Machine-learning estimates, not calculations

| crystal | functional | remark | result |
|---|---|---|---|
| Ti(0001) on LaAlO3(10−14) (rhombohedral perovskite structure) | ML-estimated r²SCAN+rVV10 | this method failed a lab check: a work of adhesion's change between two substrates | work of separation (WoS) 2.56 J m⁻² |
| P63/mmc Ti2AlC(0001) on R-3m KLaTe2(11-20) | ML-estimated r²SCAN+rVV10 | this method failed a lab check: work of separation | work of interfacial separation 1.46 J m⁻² |
| Fm-3m Pd(100) on Cmcm YGe3(010) | ML-estimated r²SCAN+rVV10 | - | work of interfacial separation 4.81 J m⁻² |
| In(101)/B-type pentoxide-structured Ta₂O₅(110) | ML-estimated r²SCAN+rVV10 | this method failed a lab check: a work of adhesion's change between two substrates | work of separation (WoS) 0.82 J m⁻² |
| CaMg₂Sb₂(0001) [P3̄m1]/K₂MgH₄(001) [I4/mmm] stack | ML-estimated r²SCAN+rVV10 | - | work of interfacial separation 0.56 J m⁻² |
| Ba₂MgWO₆(100) [Fm3̄m]/NdSF(001) [P4/nmm] stack | ML-estimated r²SCAN+rVV10 | - | work of interfacial separation 1.16 J m⁻² |
| MnGa(001) [P4/mmm]/ZrMo₂O₈(001) [C2/c] stack | ML-estimated r²SCAN+rVV10 | this method failed a lab check: work of separation | work of interfacial separation 2.37 J m⁻² |
| Hf₃AlN(010) [Cmcm]/W(110) [Im3̄m] stack | ML-estimated r²SCAN+rVV10 | - | work of interfacial separation 5.19 J m⁻² |
| AlN(112̄0) [P6₃mc]/HfO₂(110) [Fm3̄m] stack | ML-estimated r²SCAN+rVV10 | - | work of interfacial separation 2 J m⁻² |
| MoP(0001) [P6̄m2]/SiS₂(100) [Ibam] stack | ML-estimated r²SCAN+rVV10 | this method failed a lab check: work of separation | work of interfacial separation 2.41 J m⁻² |
| AgMg(110)/B-terminated rhenium diboride-structured ReB₂(0001) | ML-estimated r²SCAN+rVV10 | this method has passed no lab check, and failed one on pairs that react | work of separation (WoS) 1.8 J m⁻² |
| NiTe₂(0001) [P3̄m1]/SrIn₂O₄(001) [Pnma] stack | ML-estimated r²SCAN+rVV10 | this method failed a lab check: work of separation | work of interfacial separation 0.66 J m⁻² |
| Pm-3m BaNbO3(110) on Pm-3m LuPd(100) | ML-estimated r²SCAN+rVV10 | - | work of interfacial separation 2.6 J m⁻² |
| Nb₅Ge₃(110) [I4/mcm]/HfMo₂(110) [Fd3̄m] stack | ML-estimated r²SCAN+rVV10 | - | work of interfacial separation 5.01 J m⁻² |
| ThSe(100) [Fm3̄m]/BaB₂Se₆(001) [Cmce] stack | ML-estimated r²SCAN+rVV10 | this method failed a lab check: work of separation | work of interfacial separation 0.57 J m⁻² |
| Pbcn W2C(010) on I-42d CuGaS2(103) | ML-estimated r²SCAN+rVV10 | this method failed a lab check: work of separation | work of interfacial separation 2.65 J m⁻² |
| Li(110) [Im3̄m]/NbC(100) [Fm3̄m] stack | ML-estimated r²SCAN+rVV10 | - | work of interfacial separation 1.76 J m⁻² |
| RbSmO₂(0001) [R3̄m]/Cs₂GeF₆(111) [Fm3̄m] stack | ML-estimated r²SCAN+rVV10 | - | work of interfacial separation 0.31 J m⁻² |
| Ru(0001) on BN(0001) (layered boron nitride structure) | ML-estimated r²SCAN+rVV10 | this method failed its lab check | work of separation (WoS) 0.55 J m⁻² |
| RbAlF₄(001) [P4/mbm]/Ge(100) [Fd3̄m] stack | ML-estimated r²SCAN+rVV10 | - | work of interfacial separation 0.12 J m⁻² |
| Au(111) [Fm3̄m]/ZrSiS(001) [P4/nmm] stack | ML-estimated r²SCAN+rVV10 | - | work of interfacial separation 0.86 J m⁻² |
| PdCoO₂(0001) [R3̄m]/TaIrTe₄(001) [Pmn2₁] stack | ML-estimated r²SCAN+rVV10 | - | work of interfacial separation 2.35 J m⁻² |
| Gd₂BiO₂(103) [I4/mmm]/ScRh₃(100) [Pm3̄m] stack | ML-estimated r²SCAN+rVV10 | - | work of interfacial separation 2.46 J m⁻² |
| P3121 IrGe4(10-11) on Fm-3m Li2S(110) | ML-estimated r²SCAN+rVV10 | this method failed a lab check: work of separation | work of interfacial separation 0.53 J m⁻² |
| LiGa(111) [Fd3̄m]/Ti₅Si₃(0001) [P6₃/mcm] stack | ML-estimated r²SCAN+rVV10 | - | work of interfacial separation 2.59 J m⁻² |
| ZrRu(111) [Pm3̄m]/Th(110) [Fm3̄m] stack | ML-estimated r²SCAN+rVV10 | - | work of interfacial separation 4.12 J m⁻² |
| Pm-3m PrMg(110) on Cmcm HfGe2(010) | ML-estimated r²SCAN+rVV10 | - | work of interfacial separation 2.52 J m⁻² |
| Rh(001)/Ta-terminated CuAl2-structured Ta₂B(001) | ML-estimated r²SCAN+rVV10 | this method has passed no lab check, and failed one on pairs that react | work of separation (WoS) 6.15 J m⁻² |
| BaMgF₄(010) [Cmc2₁]/BaTiO₃(100) [P4mm] stack | ML-estimated r²SCAN+rVV10 | - | work of interfacial separation 1.16 J m⁻² |
| ZrRh₃(110) [Pm3̄m]/GaP(110) [F4̄3m] stack | ML-estimated r²SCAN+rVV10 | this method failed a lab check: work of separation | work of interfacial separation 3.46 J m⁻² |
| Rh(100) [Fm3̄m]/Bi(0001) [R3̄m] stack | ML-estimated r²SCAN+rVV10 | - | work of interfacial separation 2.49 J m⁻² |
| Ca₂SnO₄(010) [Pbam]/GaSe(0001) [P6₃/mmc] stack | ML-estimated r²SCAN+rVV10 | - | work of interfacial separation 0.38 J m⁻² |